Surrogate-model predictions

[estimated DFT-HSE06] rhombohedral LaAlO₃, cobalt-molybdenum pair (Coᵢ–Mo_La) (remark: shallow levels aren't counted): trap level Et − Ev (0/+) = 3.96 eV
[ML-predicted DFT-HSE06] cubic diamond (C), oxygen-beryllium pair (Oᵢ–Be_C): binding energy Eb (neutral pair from neutral constituents, > 0 is attractive) = 3.89 eV
[ML-DFT-HSE06] diamond cubic Si [Fd-3m], Bi on Si's site next to interstitial Fe: binding energy Eb (Fermi energy at mid-gap, > 0 is attractive) = -0.13 eV
[estimated DFT-HSE06] theta-Al₂O₃, scandium-calcium pair (Sc_Al–Ca_Al): binding energy Eb (neutral pair from neutral constituents, > 0 is attractive) = 0.12 eV
[surrogate DFT-HSE06] InP, manganese-chlorine pair (Mnᵢ–Clᵢ): binding energy Eb ((Clᵢ–Mnᵢ)²⁺ from Clᵢ⁺ + Mnᵢ⁺, > 0 is attractive) = 0.36 eV
[surrogate DFT-HSE06] InGaZnO4 [P2/m], Be on Ga's site next to interstitial Cr, an ordered alloy: binding energy Eb (neutral pair from neutral constituents, > 0 is attractive) = 3.1 eV
[estimated DFT-r2SCAN] rutile GeO₂, migration of the sulfur interstitial, q=-2: migration barrier = 0.71 eV
[ML-DFT-HSE06] zinc-blende SiGe [F-43m], Pt on Si's site next to interstitial H, an ordered alloy (remark: shallow levels aren't counted): trap level Et − Ev (−/0) = 0.58 eV
[estimated DFT-HSE06] beta-Ga2O3 [C2/m], Mn on Ga's site next to S on O's site (remark: shallow levels aren't counted): trap level Et − Ev (0/+) = 1.71 eV
[ML-DFT-HSE06] low quartz (SiO₂), tin-phosphorus pair (Sn_Si–P_O): binding energy Eb (Fermi energy at the valence band edge, > 0 is attractive) = 3.46 eV
[ML-estimated DFT-HSE06] monoclinic ZrO2 [P21/c], Cd on Zr's site next to Sc on Zr's site: binding energy Eb ((Cd_Zr–Sc_Zr)³⁻ from Cd_Zr²⁻ + Sc_Zr⁻, > 0 is attractive) = -0.27 eV
[ML-predicted DFT-r2SCAN] zinc-blende ZnS, diffusion of the Ge_Zn-v_Zn complex, q=0: migration barrier = 1.88 eV